Surrogate-model predictions

compound	method	remark	work of separation [J/m²]
potassium chloride (100) covered by Rb2HgO2 (001)	surrogate r2SCAN+rVV10	-	0.16
protactinium (101) covered by Ru5Si3 (100)	surrogate r2SCAN+rVV10	-	5.98
Ba3Nb2O8 (0001) covered by Hf2Ge (112)	surrogate r2SCAN+rVV10	this method failed a lab check: work of separation	1.05
B-terminated tantalum diboride (0001) covered by palladium (001)	surrogate r2SCAN+rVV10	this method has passed no lab check, and failed one on pairs that react	4.03
lanthanum gallate (100) covered by thulium oxyiodide (001)	surrogate r2SCAN+rVV10	-	0.34
gallium arsenide (110) covered by beryllium (10-10)	surrogate r2SCAN+rVV10	this method failed a lab check: work of separation	1.33
KErTe2 (10-14) covered by sodium sulfide (110)	surrogate r2SCAN+rVV10	-	0.61
F-43m BeS(110) on I-42m NiSi3P4(102)	surrogate r2SCAN+rVV10	-	0.26
BaMg2Sb2 (0001) covered by chromium aluminum carbide (0001)	surrogate r2SCAN+rVV10	this method failed a lab check: work of separation	2.22
BaMoO3 (110) covered by iron platinum (001)	surrogate r2SCAN+rVV10	-	2.47
zirconium silicate (100) covered by PtSb (10-11)	surrogate r2SCAN+rVV10	this method failed a lab check: work of separation	0.7
ε-TaN-type tantalum nitride (10−11) covered by AgMg (110)	surrogate r2SCAN+rVV10	this method has passed no lab check, and failed one on pairs that react	2.21
yttrium monosilicide (111) covered by Al3Sc (111)	surrogate r2SCAN+rVV10	this method has passed no lab check, and failed one on pairs that react	1.99
bismuth oxysulfide (021) covered by CoGa (110)	surrogate r2SCAN+rVV10	this method failed a lab check: work of separation	0.85
SrSn (010) covered by Nb5Ge3 (211)	surrogate r2SCAN+rVV10	-	1.22
barium orthovanadate (01-12) covered by yttrium scandate (001)	surrogate r2SCAN+rVV10	-	1.47